These calculated values have been blurred a little, so none is exact.

What does approximate DFT (r2SCAN) give for the metastable (0/-1) thermodynamic transition level above the valence band edge of the Sn–C complex (Sn_Hf–C_O) in monoclinic HfO₂ (P2₁/c)? 1.90 eV.
For the E(d = 5.37 Å) − E(nearest pair) for q = -2 (lowest found) for the vacancy–Si complex (V_Al–Si_Al) in rhombohedral AlLaO₃ (R3̄c), the approximate DFT (r2SCAN) value is 0.44 eV.
The predicted E_seg per defect for a Σ11(113) Mo grain boundary with O segregated to interstitial site 2, using approximate DFT (r2SCAN), is -1.9 eV.
The ΔE_seg (Al₀.₂₅Ga₀.₇₅As bulk → interface) obtained with approximate hybrid DFT (HSE06) for substitutional Si on the Al or Ga site at the Al₀.₂₅Ga₀.₇₅As/GaAs(001) heterointerface (1.56 × 10¹⁴ atoms per square centimeter) is 0.0 eV.
The value we adopt for the approximate r2SCAN+rVV10 with HSE06 band edges barrier height for holes going from MoTeS to BN of monolayer BN stacked on monolayer MoTeS (remark: this method failed a lab check: barrier for holes) is 1.11 eV.
For monolayer In2Se3-tet stacked on monolayer In2Se3-oct (remark: unreliable, as it has next to no gap), the barrier height for electrons going from In₂Se₃-oct to In₂Se₃-tet at the approximate r2SCAN+rVV10 with HSE06 band edges level of theory is 1.1 eV.
